# Machine-learning estimates for materials that may not exist

At the ML-r²SCAN level, a ScNi2Ga contact to gallium nitride (000-1) shows an interfacial energy of 0.35 J m-2.
According to ML-r²SCAN, the Yb3Mg2ScSi4 (10-10) surface (P-3m1) has a work function φ of 3.26 eV.
At the ML-r2SCAN+rVV10 level, Pa-3 CuS2(110) on P63/mmc C(0001) (remark: this method failed a lab check) shows a work of separation (WoS) of 0.32 J m-2.
At the ML-HSE level, the BaMoON2 (011) surface (C222_1) (from the bulk band edges) shows a VBM depth below vacuum of 5.13 eV.
According to ML-r²SCAN, a neutral V_{Zr} center in HfZrPdCu (Amm2) (Zr-rich) has an E_f of 2.86 eV.
According to ML-r²SCAN, Y2GaGe3 (Pmm2) has a bulk modulus of 77 GPa.
According to ML-r²SCAN, the ZrInSn2 (110) surface (Fm-3m) has a work function φ of 4.14 eV.
According to ML-r2SCAN+U, Sr5V3Fe5MoO23 (P1) has a me* of 10.1 mₑ.
At the ML-r2SCAN with HSE06 band edges level, interstitial H in Ca2Al2Ge2O9 (Pbcn) (in the growth that favours it most) (remark: further charges may be stable) shows a defect formation energy E^f for a mid-gap Fermi level of 0.63 eV.
According to ML-r2SCAN+rVV10, the (11-22) surface of NiGeTeO6 (P312) has a VBM depth below vacuum of 7.12 eV.
At the ML-r²SCAN level, the Ca_Be + Be_Ca antisite pair in CaBe2As2 (P-3m1) (charge: 0) shows a formation energy of a close antisite pair of 3.94 eV.
According to ML-r2SCAN with hybrid band edges, amorphous B0.8Ti0.2O1.6 on monolayer MoTe2 (remark: a learned potential made the glass; this method failed a lab check) has a conduction band offset (barrier for electrons) of 1.15 eV.